# Learned estimates of DFT results for real and hypothetical materials (not simulated directly)

[ML-r2SCAN meta-GGA] BeZr deposited on amorphous HfO2, interfacial oxygen 7 nm⁻² (remark: a learned potential made the glass; this method failed a lab check): effective work function (EWF) = 3.53 eV
[ML-r²SCAN+rVV10] Y7B8C8Te2SeO2 [P1]: predicted E_gap = 0.00 eV
[ML-r2SCAN meta-GGA] Ti7PdSr16O32 [P4/mmm, #123]: shear modulus = 86 GPa
[ML-HSE06 hybrid DFT] Co6Ca3B6O22 [P21/c, #14]: predicted E_gap = 1.95 eV
[ML-HSE06 hybrid DFT] Al2Zn3MgSb2N8 [P1, #1]: predicted E_gap = 2.66 eV
[ML-r2SCAN meta-GGA] Cs2Mo3O12Te [P63, #173], pair of O_Te and Te_O antisite defects, charge: 0: swap energy ΔE_swap for two nearby atoms = 5.34 eV
[ML-r2SCAN meta-GGA] Mo2Cr12Mn4LaN12 [Pmmm, #47]: bulk modulus = 180 GPa
[ML-HSE06 hybrid DFT] Mg3Sr2O5 [P-1, #2]: predicted E_gap = 4.74 eV
[ML-r2SCAN meta-GGA] MgAg2Tb [Fm-3m, #225]: bulk modulus = 73 GPa
[ML-r²SCAN+rVV10 with HSE06 band edges] Pm-3m BaSnO3(100) on I-42d CuGaS2(110): VBM of BaSnO3 relative to CuGaS2 = -1.88 eV
[ML-r²SCAN with HSE06 band edges] Ca2TiO4 [Pnma], Ba on Ca's site (remark: further charges may be stable): (+/0) defect level above the top of the valence band = 0.92 eV
[ML-r²SCAN with HSE06 band edges] SnPdCa2O6 [P21/c, #14], nitrogen-for-oxygen substitution (remark: further charges may be stable): (+/0) defect level above the top of the valence band = 0.87 eV